Surrogate-model predictions

interface between TiN (001) and IrSi (011) by ML-predicted r²SCAN+rVV10 (remark: this method has passed no lab check, and failed one on pairs that react) -> work of separation 2.09 J/m²
enargite Cu3AsS4 (010) grown on rock-salt KF (100) by ML-predicted r²SCAN+rVV10 -> work of separation 0.22 J/m²
α-Pt2Si (101) grown on orthorhombic ZrPtGe (001) by ML-predicted r²SCAN+rVV10 -> work of separation 3.61 J/m²
interface between Hf (0001) and PtSi (210) by ML-predicted r²SCAN+rVV10 (remark: this method has passed no lab check, and failed one on pairs that react) -> work of separation 4.13 J/m²
trigonal ZrTe2 (0001) grown on pyrite-type PdAs2 (110) by ML-predicted r²SCAN+rVV10 -> work of separation 0.43 J/m²
rhombohedral NiS (02-21) grown on cubic V3Ge (110) by ML-predicted r²SCAN+rVV10 -> work of separation 4.39 J/m²
bcc Na (100) grown on tetragonal RbN3 (001) by ML-predicted r²SCAN+rVV10 (remark: this method failed a lab check: work of separation) -> work of separation 0.43 J/m²
TiSi2 (021) (Cmcm) grown on cubic CoSi2 (110) by ML-predicted r²SCAN+rVV10 -> work of separation 3.06 J/m²